Values estimated by a neural network:

| compound | space group | case | theory | remark | result |
|---|---|---|---|---|---|
| In0.3125Ga0.6875As/AlAs0.125P0.875 on AlAs0.875Sb0.125(001) | - | - | ML-HSE06 + SOC | this method failed a lab check | hole barrier from the first layer into the second 0.81 eV |
| ZnMgTe2 | P-4m2 | scandium replacing magnesium, at the chemical potential limit most favorable to the defect | ML-r²SCAN+rVV10 with HSE06 band edges | further charges may be stable | formation energy with Fermi level in mid gap 0.85 eV |